Estimated by a model fitted to DFT

m-zirconium oxide, Fe_Zr–Y_Zr pair
functional: surrogate HSE06 hybrid DFT
association energy (energy cost of separating the pair) for Fe_Zr (q = +1) + Y_Zr (q = 0) ⇌ (Fe_Zr-Y_Zr) (q = +1): 0.53 eV

orthorhombic disilicon dinitride oxide, interstitial cobalt (Co_i) diffusion, singly negative
functional: ML-predicted HSE06 hybrid DFT
migration barrier: 0.58 eV

β-silicon nitride (space group P6_3/m, No. 176), Al_Si–Al_Si pair
functional: ML-HSE06 hybrid DFT
remark: shallow levels aren't counted
(0/+1) level relative to the valence band maximum: 0.02 eV

h-boron nitride (space group P6_3/mmc, No. 194), La_B–Cl_i pair
functional: ML-HSE06 hybrid DFT
association energy (energy cost of separating the pair) for La_B (q = 0) + Cl_i (q = +1) ⇌ (La_B-Cl_i) (q = +1): 1.37 eV

zincblende indium(III) phosphide (space group F-43m, No. 216), Nb_In–Cr_i pair
functional: ML-predicted HSE06 hybrid DFT
remark: shallow levels aren't counted
(0/+1) level relative to the valence band maximum: 1.06 eV

m-hafnium dioxide, Mo_Hf–Mn_i pair
functional: ML-HSE06 hybrid DFT
remark: shallow levels aren't counted
(−3/−2) level's depth below the conduction band minimum: 0.17 eV

zincblende zinc telluride, V_Te-mediated Br_Te diffusion, triply positive
functional: ML-predicted r2SCAN meta-GGA
migration barrier: 1.4 eV

3C-silicon carbide, interstitial ruthenium (Ru_i) diffusion, triply positive
functional: estimated r2SCAN meta-GGA
migration barrier: 2.96 eV